# Machine-learning estimates for materials that may not exist (not first-principles results)

## InP/Al0.625Ga0.375As0.625P0.375 heterojunction on a (001) In0.75Al0.25As substrate
ML-HSE06 with spin–orbit coupling results
remark: this method failed a lab check
hole barrier from the first layer into the second: -0.23 eV

## LiCoPtRh (Pc)
ML-r²SCAN results
phonon-limited resistivity at 300 K: 10.8 μΩ cm

## HfPt3/diamond(111) interface
ML-r²SCAN results
interface energy: 4.05 J/m²

## Ra2Nd2O5 (C2/m), O_i defect
ML-r²SCAN with HSE06 band edges results
remark: further charges may be stable; 4f levels left out
transition level above valence band (0/-1): 1.66 eV

## Cs2InUCl6 (Fm-3m)
ML-HSE06 results
predicted band gap: 2.76 eV

## monolayer MoSSe (Se side down) on Cu3Au(111)
ML-r²SCAN+rVV10 with HSE06 band edges results
remark: this method failed a lab check
electron barrier: 0.76 eV

## copper indium selenide (I-42d), Cu vacancy hopping, path: the easiest
ML-r²SCAN on a learned potential's paths results
migration barrier: 1.08 eV

## Tl(0001) coating on ThO2(111)
ML-r²SCAN+rVV10 results
remark: this method failed a lab check
work of separation: 0.49 J/m²

## MgGa2GeN4 (I-42m)
ML-r²SCAN results
electronic permittivity by r2SCAN: 5.13

## CsAg15Pd6Se18 (Fmmm)
ML-r²SCAN results
bulk modulus: 47.5 GPa

## BaCu2GeSe4 (P3_121), Sb_Se defect, at the defect's most favorable μ limit
ML-r²SCAN+rVV10 with HSE06 band edges results
remark: further charges may be stable
formation energy with Fermi level in mid gap: 1.36 eV

## amorphous C56Mo44 at 1.821 g/cm³
ML-r²SCAN+rVV10 results
remark: a learned potential made the glass
formation energy: 0.48 eV/atom

## K3RaSr2Ag2F15 (Immm)
ML-r²SCAN results
predicted band gap: 1.44 eV

## Al0.45Hf0.3Ti0.25O1.77 glass
ML-r²SCAN+rVV10 results
remark: a learned potential made the glass
Young's modulus: 147 GPa

## Bi2O2S(110) on InAs(100)
ML-r²SCAN+rVV10 with HSE06 band edges results
valence offset (film less substrate): -1.24 eV

## Ta2W2O11 (C2)
ML-HSE06 results
electronic permittivity: 4.48

## Pm-3m YMg(100) on Pm-3m CoGa(110)
ML-r²SCAN+rVV10 results
remark: this method failed a lab check
work of separation: 2.89 J/m²

## Ti3ScO2 (Fddd), neutral V_O defect, O-rich limit
ML-r²SCAN results
defect formation energy: 6.18 eV

## Pr2Ni5W4 (C2/m), (001) surface plane
an ML model of the study of adsorption in HSE06 (starting from r²SCAN's structures) results
adsorption energy of H by HSE06: -0.86 eV

## Mn2SbP2O14 (Cmcm)
ML-r²SCAN results
shear modulus: 47.1 GPa

## BaMg2P2(0001) on K3As(0001)
ML-r²SCAN+rVV10 with HSE06 band edges results
valence offset (film less substrate): -0.38 eV

## Pr4ZnSi3 (Pmm2)
ML-r²SCAN results
mean linear thermal expansion at 300 K: 10.5 ppm/K

## Y8Ti9Mn6Ir13 (Pmn21)
ML-r²SCAN results
energy of formation: -0.78 eV/atom

## PdCu4Au (F-43m)
ML-r²SCAN results
plasma frequency: 6.16 eV

## As–Se–H glass (14 at.% As, 17 at.% Se and 69 at.% H)
ML-r²SCAN+rVV10 results
remark: a learned potential made the glass
density: 3.85 g/cm³

## Al0.75Sr0.15Hf0.1O1.48 glass
ML-r²SCAN+rVV10 results
remark: a learned potential made the glass
density: 4.09 g/cm³

## CsZnAgS2 (Cmme)
ML-GW (G0W0 from r²SCAN) results
predicted band gap: 3.71 eV

## crystalline Ir3Ag on amorphous Al2O3 with 4.5 O/nm² between them
ML-r²SCAN results
remark: a learned potential made the glass; this method failed a lab check
effective work function: 5.96 eV

## W(111)/monolayer ZrS3 contact
ML-r²SCAN+rVV10 with HSE06 band edges results
remark: this method failed a lab check
electron barrier: 0.01 eV

## Te0.49Se0.3Ge0.13Ga0.08 glass
ML-r²SCAN+D3 results
remark: a learned potential made the glass
formation energy: -0.07 eV/atom

## Li2Mg3TiO7 (Pbam)
ML-r²SCAN results
mean electron mass: 3.1 m_e

## YScNiCu (F-43m), (210) surface plane
ML-RPBE results
adsorption energy of N by RPBE: -1.72 eV